| formula | functional | remark | work of separation [J/m^2] |
|---|---|---|---|
| MnPS₃(001) with a CoSn₂(101) overlayer | ML-r2SCAN+rVV10 | this method failed a lab check | 0.30 |
| monoclinic MoO₂(100) with a PdGe(111) overlayer, lattice match 3 | ML-r2SCAN+rVV10 | this method failed a lab check | 1.29 |
| Pm-3m KZnF3(110) on I41/amd YPO4(100) | ML-r2SCAN+rVV10 | this method failed a lab check | 1.37 |
| P-3m1 SrMg2Bi2(10-11) on P63mc ZnO(11-20) | ML-r2SCAN+rVV10 | this method failed a lab check | 1.18 |
| R-3m KLaTe2(01-12) on Fm-3m Mg2Ge(110), fit 2 | ML-r2SCAN+rVV10 | this method failed a lab check | 0.60 |
| InNbO₄(110) with an YIr₂(100) overlayer | ML-r2SCAN+rVV10 | this method failed a lab check | 2.57 |
| SnTe(100) with a Ti₂AlN(0001) overlayer | ML-r2SCAN+rVV10 | this method failed a lab check | 2.84 |
| P-1 HfZrO4(001) [baddeleyite (001)] on P212121 KAs(001) | ML-r2SCAN+rVV10 | this method failed a lab check | 0.55 |
| InSe(0001) (P6₃/mmc) with a Nb₂GaC(101̄0) overlayer | ML-r2SCAN+rVV10 | this method failed a lab check | 0.53 |
| Mg₃NF₃(100) with a BaS(100) overlayer | ML-r2SCAN+rVV10 | this method failed a lab check | 0.62 |
| Cmcm FeAl6(111) on P-3m1 La2O3(01-11) | ML-r2SCAN+rVV10 | this method failed a lab check | 1.30 |
| BaO(100) with a MoSi₂(001) overlayer | ML-r2SCAN+rVV10 | this method failed a lab check | 1.09 |
| BaO(100) with an AlP(100) overlayer | ML-r2SCAN+rVV10 | this method failed a lab check | 1.73 |
| Pm-3m PrB6(111) on P4/mmm MnPt(001) | ML-r2SCAN+rVV10 | this method failed a lab check | 2.87 |
| P-6m2 NbN(10-10) on R-3c Al2O3(01-12), fit 2 | ML-r2SCAN+rVV10 | this method failed a lab check | 1.31 |
| cubic La₂O₃(110) with an YTaO₄(001) overlayer | ML-r2SCAN+rVV10 | this method failed a lab check | 1.32 |